# Values estimated by a neural network for known or invented materials (not simulated directly)

formula  symmetry  system  theory  remark  result
LiGaSnF6  P312  interstitial Ga, in the growth that favours it most  ML-r²SCAN with HSE06 band edges  further charges may be stable  formation energy with Fermi level in mid gap 2.2 eV
Cd5(BiO3)3F  Pnma  Gd on Cd's site, in the growth that favours it most  ML-r²SCAN with HSE06 band edges  further charges may be stable  formation energy with Fermi level in mid gap -0.1 eV
Al8SbAs7  F-43m  Tb on Al's site, in the growth that favours it most  ML-r²SCAN with HSE06 band edges  further charges may be stable  formation energy with Fermi level in mid gap 2.0 eV
Cu₃S₂Se₂Ta  Pmn2₁  Se monovacancy, Δμ at the growth limit of lowest defect ΔH_f  ML-r²SCAN+rVV10 with HSE06 band edges  further charges may be stable  formation energy with Fermi level in mid gap 3.1 eV
GdHf₂LaO₇  Cmcm  Hf-site Ga, Δμ at the growth limit of lowest defect ΔH_f  ML-r²SCAN with HSE06 band edges  further charges may be stable  formation energy with Fermi level in mid gap 0.3 eV
ordered In₀.₂₅Al₀.₇₅N  Cm  N-on-Al antisite, Δμ at the growth limit of lowest defect ΔH_f  ML-r²SCAN with HSE06 band edges  further charges may be stable  formation energy with Fermi level in mid gap 7.6 eV
TbSb3Se6  P21/m  interstitial Ni  an ML model of the study of a defect (r²SCAN+rVV10, against HSE06's band edges)  further charges may be stable  defect's formation energy in mid-gap, under the growth that favours it 1.0 eV
P₂PtSi₃  P1  P-site C, Δμ at the growth limit of lowest defect ΔH_f  ML-r²SCAN with HSE06 band edges  further charges may be stable  formation energy with Fermi level in mid gap 1.7 eV
ordered Ca₂Mg₂ZnSe₂.₅S₂.₅  P1̄  S-site N  an ML model of the study of a defect (r²SCAN+rVV10, against HSE06's band edges, with one trapped carrier's self-interaction removed)  further charges may be stable  defect's formation energy in mid-gap, under the growth that favours it 1.7 eV
FNdO  P4/nmm  interstitial F, Δμ at the growth limit of lowest defect ΔH_f  ML-r²SCAN with HSE06 band edges  further charges may be stable  formation energy with Fermi level in mid gap 0.0 eV
Ag₃BS₃  C2/c  Ag monovacancy, Δμ at the growth limit of lowest defect ΔH_f  ML-r²SCAN with HSE06 band edges  further charges may be stable  formation energy with Fermi level in mid gap -0.1 eV
Bi₆O₁₂W  R3̄  interstitial H, Δμ at the growth limit of lowest defect ΔH_f  ML-r²SCAN+rVV10 with HSE06 band edges  further charges may be stable  formation energy with Fermi level in mid gap 0.3 eV
AsS  Pbcn  S-site F, Δμ at the growth limit of lowest defect ΔH_f  ML-r²SCAN+rVV10 with HSE06 band edges  further charges may be stable  formation energy with Fermi level in mid gap 0.8 eV
CaO₆Pb₂Te  P3̄  Pb monovacancy, Δμ at the growth limit of lowest defect ΔH_f  ML-r²SCAN with HSE06 band edges  further charges may be stable  formation energy with Fermi level in mid gap 1.0 eV
Cu2Al2Te3S  C2  F on S's site, in the growth that favours it most  ML-r²SCAN+rVV10 with HSE06 band edges  further charges may be stable  formation energy with Fermi level in mid gap 2.4 eV
Ag₂CdSe₃SiTe  Cm  Si-site Pt, Δμ at the growth limit of lowest defect ΔH_f  ML-r²SCAN+rVV10 with HSE06 band edges  further charges may be stable  formation energy with Fermi level in mid gap 2.3 eV